Machine-learning estimates, not calculations

o-hafnium dioxide in Pca21, copper interstitial complexed with a vacant hafnium site (Cu_i–Va_Hf)
functional: ML-HSE06 hybrid DFT
E_b (positive if bound) for (Va_Hf–Cu_i)′′ from Va_Hf′′′′ + Cu_i••: 3.87 eV

monoclinic ZrO2 in P21/c, N on O's site next to S on O's site
functional: ML-HSE06 hybrid DFT
E_b (positive if bound) for E_F at the CBM: 0.03 eV

sapphire (aluminium oxide), iron on the aluminum site complexed with beryllium on the aluminum site (FeAl–BeAl)
functional: ML-predicted HSE06 hybrid DFT
E_b (positive if bound) for (Be_Al–Fe_Al)•• from Be_Al• + Fe_Al•: 0.25 eV

gallium(III) nitride, manganese interstitial complexed with a fluorine interstitial (Mn_i–F_i)
functional: estimated HSE06 hybrid DFT
E_b (positive if bound) for neutral pair from neutral constituents: 2.67 eV